Surrogate-model predictions

| Formula | Space group | Case | Functional | Remark | Transition level above valence band (-3/-4) [eV] |
|---|---|---|---|---|---|
| o-HfO2 | Pca21, no. 29 | tin–rhenium defect pair (Sn_{Hf}–Re_{Hf}) | surrogate HSE | shallow levels aren't counted | 5.24 |